Properties predicted by machine learning:

With ML-DFT (r2SCAN), we obtain for the (112̄0) facet of SrNiO₂ [P6₃] (from the bulk band edges) an ionization energy of 3.17 eV.